Machine-learning estimates, not calculations

Formula & Functional & Work of separation (WoS) [J m-2] \\
\hline
R-3c NaNO3(0001) on R-3 ZnPdF6(0001) & ML-predicted r2SCAN+rVV10 & 0.54 \\